Zr6VMn (space group I4/mmm) | ML-r2SCAN | shear modulus of elasticity: 37.4 GPa
GaAs/Si0.3125Ge0.6875 on GaAs(001) | ML-HSE06+SOC (remark: this method failed a lab check) | conduction band lineup (Si0.3125Ge0.6875 measured from GaAs): -0.05 eV
amorphous SiO2/HfO2 with an oxide layer of 50% La and 50% Pm | ML-r2SCAN (remark: a learned potential made the glass; this method failed a lab check; the HfO2 is largely crystalline) | ΔVth: -0.608 V
Ge3H3NF6 (space group Pca21) | ML-r2SCAN+rVV10 | electron effective mass: 1.16 m_e
CuNb2O6 (space group Pnma) | ML-r2SCAN+rVV10 | estimated band gap Eg: 1.33 eV
SrRe2O(PO4)2 (space group Ibam) | ML-r2SCAN+U | effective mass of holes: 1.43 m_e
NbB (space group Cmmm), (201) surface | ML-PBEsol | electron work function: 4.25 eV
Al8Cu24Ni5Sb2 (space group P3m1) | ML-r2SCAN | shear modulus of elasticity: 54 GPa
Al2ZrTe5 (space group C2/m) | ML-r2SCAN+rVV10 | formation enthalpy: -0.70 eV per atom
YCuTeS (space group P21/c), N dopant on a Te site (N_Te) | ML-r2SCAN with HSE06 band edges (remark: further charges may be stable) | E(0/-) - E_VBM: 0.00 eV
Co5ZnIn2B2 (space group P4/mbm), (In_Zn + Zn_In) defect complex, charge: 0 | ML-r2SCAN | site-exchange energy for two neighboring atoms: 0.40 eV
Ga15AsSe16 (space group Cm) | ML-DD-RSH-CAM with spin-orbit coupling | estimated band gap Eg: 2.05 eV
Sr6Ge3N4 (space group Ccce), neutral vacant N site (Va_N), N-rich regime | ML-r2SCAN | formation energy: 1.21 eV
a-La-Hf-Ti-O (cation ratio La:Hf:Ti = 74:14:12) | ML-r2SCAN with HSE06's shift (remark: a learned potential made the glass; this method failed a lab check) | estimated E_Tauc: 4.74 eV
BaMgOTe (space group R3m) | ML-evGW0 | estimated band gap Eg: 3.68 eV
KTl2Sn6Pb4Cl23 (space group F222) | ML-r2SCAN+rVV10 | effective mass of holes: 1.61 m_e
Ru(0001) deposited on OsO2(110) (rutile type) | ML-r2SCAN+rVV10 (remark: this method failed a lab check) | work of separation: 2.76 J/m2
Hf0.9Mg0.1O1.9 deposited on 4H-SiC | ML-r2SCAN with hybrid band edges (remark: a learned potential made the glass; this method failed a lab check) | conduction-edge offset (Hf0.9Mg0.1O1.9 relative to 4H-SiC): 0.90 eV
Sr6Ca2Sc7Ru2O22 (space group Cm) | ML-HSE06 | estimated band gap Eg: 1.71 eV
amorphous Sb62Al28Mg10 oxide | an ML model of a learned potential | mass per unit volume: 4.13 g/cm^3
Ti (space group P6/mmm), dilute V dopant | ML-r2SCAN | solution energy relative to the elemental solute: 0.48 eV
CeMoO2 (space group Pnma), (201) surface | ML-r2SCAN | surface energy σ: 1.29 J/m2
Mo3MnC2 (space group Pc) | ML-r2SCAN | average linear thermal expansivity at T = 300 K: 6.3 ppm/K
IrGe on InGaAs2(001) | ML-r2SCAN | interface energy E_int: 0.97 J/m2